According to ML-r²SCAN, orthorhombic Sm2Pt3Ge5 (space group #72) has a phonon-limited resistivity at 300 K of 49 μΩ cm.
At the ML-r²SCAN level, hexagonal Ba2CuSi3 (space group #191) shows a phonon-limited resistivity at 300 K of 60 μΩ cm.
At the ML-r²SCAN level, hexagonal Pa3Ge4C8 (space group #175) shows a phonon-limited resistivity at 300 K of 86 μΩ cm.
According to ML-r²SCAN, orthorhombic La6InRh (space group #25) has a phonon-limited resistivity at 300 K of 216 μΩ cm.
According to ML-GGA-PBEsol, orthorhombic Ti6ZnIn5 (space group #65) has a phonon-limited resistivity at 300 K of 32.4 μΩ cm.
According to ML-r²SCAN, CrNi4 (space group I4/m) has a phonon-limited resistivity at 300 K of 22.9 μΩ cm.
According to ML-r²SCAN, MnZr3Se6 (space group R-3) has a phonon-limited resistivity at 300 K of 126 μΩ cm.
According to ML-r²SCAN, Pt3Ni2In (space group R32) has a phonon-limited resistivity at 300 K of 17.9 μΩ cm.